- orthorhombic Sc6AgPt5 [Cmmm]: ML-DFT (r2SCAN) Drude plasma frequency 5.7 eV
- niobium monosulfide on a 6H-SiC(000-1) substrate: ML-r2SCAN with HSE06 band edges (remark: this method failed a lab check) n-type barrier height 1.2 eV